Machine-learning estimates, not calculations

compound	symmetry	case	method	remark	result
A-La2O3	-	vacancy–Li defect pair (Vac_O–Li_i)	surrogate DFT-HSE06	shallow levels aren't counted	charge-state transition level (+1/−1) referenced to the VBM 4.75 eV
HfO2	Pca21	C on O's site next to interstitial Na	ML-DFT-HSE06	shallow levels aren't counted	charge-state transition level (−1/−3) referenced to the VBM 5.89 eV
AlN	-	Be–Al defect pair (Be_Al–Al_i)	ML-estimated DFT-HSE06	shallow levels aren't counted	charge-state transition level (+2/0) referenced to the VBM 4.46 eV
4H-SiC	-	I–Ti defect pair (I_C–Ti_Si)	estimated DFT-HSE06	shallow levels aren't counted	charge-state transition level (+1/0) referenced to the VBM 2.69 eV
GaN	-	As–Mn defect pair (As_Ga–Mn_i)	surrogate DFT-HSE06	shallow levels aren't counted	charge-state transition level (+1/0) referenced to the VBM 2.47 eV
antiferrodistortive SrTiO3	-	Ga–W defect pair (Ga_Sr–W_Sr)	estimated DFT-HSE06	shallow levels aren't counted	charge-state transition level (+4/+3) referenced to the VBM 2.15 eV
bixbyite In2O3	Ia-3	Mg on In's site next to Re on In's site	ML-predicted DFT-HSE06	shallow levels aren't counted	charge-state transition level (+2/+1) referenced to the VBM 2.27 eV
Si	-	N–Si defect pair (N_Si–Si_i)	ML-estimated DFT-HSE06	shallow levels aren't counted	charge-state transition level (+1/−1) referenced to the VBM 0.66 eV
zinc-blende BN	-	C–Fe defect pair (C_N–Fe_B)	ML-estimated DFT-HSE06	shallow levels aren't counted	charge-state transition level (−1/−2) referenced to the VBM 5.2 eV
beta-Ga2O3	#12	Lu–N defect pair (Lu_Ga–N_i)	ML-DFT-HSE06	shallow levels aren't counted	charge-state transition level (0/−1) referenced to the VBM 2.68 eV
β-Si3N4	#176	Re–Ti defect pair (Re_Si–Ti_Si)	ML-DFT-HSE06	shallow levels aren't counted	charge-state transition level (0/−1) referenced to the VBM 3.42 eV
MgO	-	C–Li defect pair (C_i–Li_i)	ML-estimated DFT-HSE06	shallow levels aren't counted	charge-state transition level (0/−1) referenced to the VBM 4.67 eV
α-Al2O3	-	Cu–Ni defect pair (Cu_i–Ni_i)	ML-DFT-HSE06	shallow levels aren't counted	charge-state transition level (+2/+1) referenced to the VBM 3.86 eV
monoclinic ZrO2	-	Al–Ni defect pair (Al_Zr–Ni_i)	estimated DFT-HSE06	shallow levels aren't counted	charge-state transition level (+3/+2) referenced to the VBM 0.52 eV
GaAs	-	Cl–Te defect pair (Cl_As–Te_As)	ML-DFT-HSE06	shallow levels aren't counted	charge-state transition level (+3/+1) referenced to the VBM 0.62 eV
wurtzite ZnO	P6₃mc, #186	complex formed by a B atom occupying a Zn lattice site and a N atom occupying an O lattice site	ML-predicted DFT-HSE06	shallow levels aren't counted	charge-state transition level (+3/+1) referenced to the VBM 0.44 eV
InGaZnO4	#10	Fe–Hf defect pair (Fe_Zn–Hf_Ga), alloy in an ordered configuration	ML-estimated DFT-HSE06	shallow levels aren't counted	charge-state transition level (+2/+1) referenced to the VBM 1.77 eV
low quartz (SiO2)	-	C–N defect pair (C_Si–N_i)	estimated DFT-HSE06	shallow levels aren't counted	charge-state transition level (+1/0) referenced to the VBM 3.21 eV